Output of a DFT surrogate for possibly hypothetical materials:

| Formula | Symmetry | Theory | Result |
|---|---|---|---|
| cubic KBiSe₂ | Fd3̄m, cubic | ML-r²SCAN | high-frequency dielectric constant 8.5 |
| trigonal SrCu₂GeSe₄ | P3₁21, trigonal | ML-r²SCAN | ε∞ (r2SCAN) 8.8 |
| monoclinic WSb₂O₆ | P2₁/c, monoclinic | ML-r²SCAN | high-frequency dielectric constant 5.26 |
| orthorhombic Cs₂MgSiS₄ | Pmn2₁, orthorhombic | ML-HSE06 | high-frequency dielectric constant 3.53 |